Estimates, from a fitted model

Columns: ML-estimated average volume per atom [Å^3]; ML-estimated linear coefficient of thermal expansion [10⁻⁶/K]; ML-estimated highest optical mode frequency [meV]; ML-estimated formation enthalpy [eV/atom]; ML-estimated elastic modulus E [GPa]
Nd4Cu6Mo9O36 [R3c] 14.8, 7.7, 113, -2.14, 71
Rb2MgPt2C8O8 18.1, 14.6, 265, -1.04, 40
BS₁₄ 26, 26.6, 130, -0.08, 15
YAs₅.₉₂P₀.₀₈ 23, 12.0, 39.1, -0.42, 75
CsVBeO₄ 16.1, 16.6, 127, -2.65, 64
SbCSeF₁₁ 15.3, 29.6, 158, -1.94, 15
Mg₀.₈₆Ca₀.₁₄S [Fm3̄m, no. 225] 18.6, 15.6, 42.8, -1.83, 120
Hg₆P₄PbF₆ 19.3, 21.7, 59.7, -1.16, 42
Ca₂Si₄PdF₂₂ 13.1, 17.3, 106, -3.35, 52
Mg₀.₉Cd₀.₁PSe₃ 24, 13.2, 60.5, -0.70, 43
K₆ZrP₂O₁₀ 16.5, 21.7, 133, -2.69, 58
Ni₅SiGe₂ 11.9, 13.8, 47.8, -0.41, 170
CaPSe₂N [Pm3̄m, no. 221] 21, 13.1, 124, -0.98, 59
Lu3S6Y 23, 9.3, 42.1, -2.32, 90
Zn₂Si₃Sr₄MoO₁₅ [P2₁, no. 4] 13.7, 9.7, 130, -2.92, 110
La₀.₈Y₀.₂TaO₂N 13.4, 9.5, 98.4, -2.78, 250